Estimates from a network trained on simulations (not first-principles results):

We ran ML-DFT-r2SCAN on HgAsF6 (C2/c) and found that its conduction-band effective mass is 0.86 m_0.

We ran ML-HSE06 with spin-orbit coupling where it matters, over all directions on rhombohedral KBiTe2 (R-3m) (carriers: electrons) and found that its conduction-band effective mass is 0.188 m_0.

When monoclinic C13H14ClRh (P21) is calculated with ML-r2SCAN+rVV10, the conduction-band effective mass is 6.6 m_0.

We ran ML-r2SCAN+rVV10 on Ba2Al2InGe2AuSe8 (P21/c) and found that its conduction-band effective mass is 0.64 m_0.